Surrogate-model predictions

a film of cubic YP(100) on orthorhombic Si2N2O(110) was studied in surrogate r²SCAN+rVV10 (remark: this method failed a lab check: work of separation), where its work of separation W_sep equals 1.14 J m⁻².
Within surrogate r²SCAN+rVV10, I4/m Nb5Te4(100) on Fm-3m ZrC(100) is found to have a work of separation W_sep of 0.35 J m⁻².
I4/mmm Ba2SnO4(001) on P21/m ZrSe3(001) was studied in surrogate r²SCAN+rVV10, where its work of separation W_sep equals 0.38 J m⁻².
a film of orthorhombic HfSi2(001) on cubic TbN(100) was studied in surrogate r²SCAN+rVV10 (remark: this method failed a lab check: work of separation), where its work of separation W_sep equals 2 J m⁻².
a film of hexagonal NbN(10-10) on rhombohedral MoS2(0001) was studied in surrogate r²SCAN+rVV10 (remark: this method failed a lab check: work of separation), where its work of separation W_sep equals 0.48 J m⁻².
a film of hexagonal Y5Ge3(10-10) on cubic FeSi(110) was studied in surrogate r²SCAN+rVV10 (remark: this method failed a lab check: work of separation), where its work of separation W_sep equals 3.27 J m⁻².
P63/m Nb3Te4(10-10) on I41/a BaWO4(101) was studied in surrogate r²SCAN+rVV10 (remark: this method failed a lab check: work of separation), where its work of separation W_sep equals 0.91 J m⁻².
Within surrogate r²SCAN+rVV10, a film of tetragonal TiAl(101) on monoclinic MgWO4(010) (remark: this method failed a lab check: work of separation) is found to have a work of separation W_sep of 1.49 J m⁻².